Machine-learned estimates follow: all values approximate what the named method would give, and none is a calculation or measurement. Some random noise has been added.

ML-estimated HSE06 puts the total vacancy-dopant binding energy for a vacancy with one Al and one Bi on neighbouring lattice sites in diamond cubic Si (Fd-3m) (remark: all defects neutral) at 3.3 eV.
If you need the pairing energy for neutral pair from neutral constituents (energy released on pairing) for the (Be_Si + W_Ge) complex in zinc-blende SiGe (ordered alloy structure), ML-estimated HSE06 gives 0.22 eV.
Here the association energy (positive if bound) for neutral defects for Se on Ge's site next to interstitial Ru in diamond-cubic Ge (Fd-3m) is given by ML-estimated HSE06 as about 1.33 eV.
System: one Cu atom in an interstitial position added to a monovacancy with three Sb substituted in its first shell in elemental silicon (Si); functional: ML-estimated HSE06; neutral-interstitial binding energy: 2.9 eV.
The ML-estimated HSE06 incremental interstitial binding energy for an interstitial vanadium atom trapped by a vacant site bordered by three B in substitutional positions in diamond-cubic germanium (remark: all defects neutral) is about 4.19 eV.
The ML-estimated HSE06 number for the interstitial binding energy (relative to the existing neutral cluster and a distant neutral interstitial, positive if bound) of interstitial Mo held at the SeV cluster in diamond cubic Si is about 2.94 eV.
